None of the values below was calculated or measured; each is a machine-learned estimate of what the named method would yield. Some random noise has been added.

Note that the ML-predicted HSE06 binding energy (positive if they attract) (between neutral defects) for the Cr_{Ge}–Pd_{i} center in zincblende GeSi (long-range-ordered alloy) is 1.6 eV.
[ML-predicted r²SCAN] The work of separation after relaxation for the Cr(110)/N-terminated TaN(11$\bar{2}$1) (ε-TaN structure) boundary decorated with 0.58 ML of F (remark: not checked against measurements) is about 1.1 J m⁻².
The ML-predicted HSE06 functional places the binding energy (positive if they attract) (between neutral defects) for selenium on the silicon site next to the gold interstitial in zinc-blende Si₀.₅Ge₀.₅ (F4̄3m, an ordered alloy) at 1.3 eV.
Note on an overlayer of Rh(001) on ZrO$_2$(100) (polar orthorhombic hafnia structure) with F at 6.8 atoms per nm² at the buried interface (remark: this method failed a lab check: a work of adhesion's change between two substrates): relaxed work of adhesion with ML-predicted r2SCAN+rVV10 is 2.28 J m⁻².
The interstitial trapping energy that ML-predicted HSE06 assigns to diamond cubic Si (Fd-3m) containing an extra Ta atom between lattice sites attached to the BeV complex (remark: all defects neutral) is 3.50 eV.
The ML-predicted r²SCAN result for the segregation energy (minimum dopant energy over interface sites minus its energy within the semiconductor) of the In_Si substitutional defect in the interfacial region of CaGe$_2$ (CaSi2 type)/Si(111) (remark: an idealized interface) is -0.50 eV.
The ML-predicted HSE06 prediction for the trapping energy (energy released when the neutral cluster binds one more neutral interstitial) of diamond cubic Si (Fd-3m) containing an interstitial Ti atom attached to a dopant-vacancy complex of composition InV is about 2.2 eV.
This section concerns Pt(111) on SiO$_2$(001) (α-cristobalite structure) with P at a dose of 8.3e14 cm^-2 between them (remark: not checked against measurements), whose relaxed interfacial work of separation in ML-predicted r²SCAN is 1.5 J m⁻².
The entry for Ni(111) on RuO$_2$(110) (rutile structure) with 2.6e14 B atoms per square centimetre where the two meet (remark: not checked against measurements) records the ML-predicted r²SCAN relaxed interfacial work of separation as 1.98 J m⁻².
The ML-predicted HSE06 functional places the pair binding energy for neutral pair from neutral constituents (energy released on pairing) for a Bi–Ta defect pair (Bi_As–Ta_i) in cubic AsB at 0.06 eV.
The interfacial work of separation (both surfaces relaxed, impurity retained by the one that binds it more strongly) that ML-predicted r2SCAN+rVV10 assigns to Al-terminated V$_2$AlC(0001) (211 MAX structure) covered first with Cl impurities at 1.2e15 cm⁻² and then with Sn(100) (remark: this method has passed no lab check, and failed one on pairs that react) is about 1.0 J m⁻².
We report the ML-predicted r²SCAN interface segregation energy (referenced to the dopant inside the semiconductor, negative if the best interface site attracts it) for one Pd atom in an interstitial position located at the Ge(100)/MoSi$_2$ boundary (remark: an idealized interface) as -1.87 eV.
Estimated pairing energy (> 0 is attractive) for neutral defects for As on Ge's site next to P on Ge's site in zinc-blende SiGe (F-43m, an ordered alloy) (ML-predicted HSE06): 0.16 eV.
The entry for cadmium-site beryllium paired with a cadmium vacancy in cubic cadmium telluride records the ML-predicted HSE06 association energy for neutral defects (isolated defects minus complex) as about 0.4 eV.
